## orthorhombic Ba3Sr2Sb4Te in C2221
ML-r²SCAN+rVV10 results
shear elastic modulus: 19.6 GPa

## monoclinic Cr2WO8 in C2/m
ML-r²SCAN results
shear elastic modulus: 28.2 GPa

## orthorhombic ordered Ba0.5Sr0.5Zn in Pmc21
ML-r²SCAN results
shear elastic modulus: 8.7 GPa

## monoclinic CCaPtO3 in C2/m
ML-r²SCAN results
shear elastic modulus: 30.1 GPa